CaAuIn2Al (space group I4mm) was studied in ML-DFT (r2SCAN), where its interband ε2 (3 eV) equals 14.8.
Y6PtTe5 (space group C2/m) was studied in ML-DFT (r2SCAN), where its interband ε2 (2 eV) equals 5.20.
Br7 Co1 Cs2 Ti1 (space group P3) was studied in ML-r2SCAN+U+rVV10, where its zero point energy equals 19.4 meV/atom.
Ag1 B1 Be2 S4 (space group I4̄2m) was studied in ML-DFT (r2SCAN), where its predicted least direct gap equals 3.04 eV.
K6CaS4 (space group P63mc) (at 300 K) was studied in ML-r2SCAN+rVV10, where its tunnelling percent of conductivity equals 18.0.
Within ML-DFT (r2SCAN), Ca8 Ga7 Mg1 Sr3 (space group I4mm) is found to have a reflectance (633 nm) of 66.2 %.
Cu4 Mn1 Te4 (space group I4̄2m) was studied in ML-DFT (r2SCAN), where its formation energy with spin-orbit coupling equals -0.15 eV/atom.
Within ML-r2SCAN+rVV10, CsLiCeS3 (space group P21/m) is found to have a density of 3.69 g/cm³.
In1 Si4 Y5 (space group P4/mmm) was studied in ML-DFT (r2SCAN), where its elastic constant (C66) equals 61.0 GPa.
S6 Sb1 Tl1 (space group P2₁/c) was studied in ML-r2SCAN+rVV10 shifted to the HSE06 gap, where its efficiency of an ideal solar cell 0.5 μm thick by direct absorption equals 15.8 %.
Within ML-DFT (r2SCAN), Sn2Al7O18 (space group P-1) is found to have a zero point energy of 84 meV/atom.
Ge1 O8 Sb4 (space group C222) was studied in ML-r2SCAN+SOC, where its valence spin splitting coefficient α equals 0.0740 eV Å.